## Yb4BiTe2S [Imma]
ML-r2SCAN+rVV10 results
R at the reflectance dip: 23 %

## NaSn$_2$As$_2$ [R-3m]
ML-r2SCAN meta-GGA results
R at the reflectance dip: 39 %

## Fr4Li3NiPb4 [Pm]
ML-r2SCAN meta-GGA results
R at the reflectance dip: 33 %

## Cu$_9$Se$_5$ [R-3m]
ML-r2SCAN meta-GGA results
R at the reflectance dip: 30 %